Machine-learning estimates for known or invented materials (not simulated directly).

ML-r²SCAN predicts that niobium dissolved at low concentration in titanium (P63/mmc) has a solution enthalpy referenced to the pure solute element of 0.39 eV.

ML-r2SCAN+D4 gives GaAl5Sb2As4 (Pc) a directionally averaged lattice thermal conductivity κl at 300 K for a monoisotopic composition (Peierls–Boltzmann equation, r2SCAN) of 31.1 W/m·K.

ML-r²SCAN gives a (110)-oriented surface of Pt3Cu7 (Im-3m) a WF of 4.84 eV.

ML-r²SCAN predicts that SrCaAg2F6 (P21/c) has a shear modulus G of 14.9 GPa.